Estimates from a network trained on simulations for materials that may not exist:

| Crystal | Space group | Theory | Remark | Result |
|---|---|---|---|---|
| MoCdH8 | P-1, no. 2 | ML-r2SCAN+rVV10 | - | density 4.0 g/cm3 |
| Ru3TiZr6 | R-3c, no. 167 | ML-r2SCAN | probably metallic, and in good metals electrons carry most of the heat | minimum lattice contribution to the thermal conductivity 0.80 W/mK |
| Cu4Cd3ZnNa8P20 | P-4m2, no. 115 | ML-r2SCAN + spin-orbit coupling | - | valence-band spin splitting 0.0 meV |
| Pt3Cu3B2 | Cmcm, no. 63 | ML-r2SCAN | - | cohesive energy Ec including the spin-orbit interaction 5.1 eV atom⁻¹ |
| Ca2B2O5 | Pnma, no. 62 | ML-r2SCAN | - | K/μ 2.2 |
| Co3PSi4 | R-3m, no. 166 | ML-r2SCAN | - | tensile modulus 231 GPa |
| Be4YLaSi2 | P-6m2, no. 187 | ML-r2SCAN | - | ε2 at 1 eV excluding the intraband (Drude) term 18 |
| Lu14Al7CuNi5 | I-4m2 | ML-r2SCAN | - | density 8.8 g/cm3 |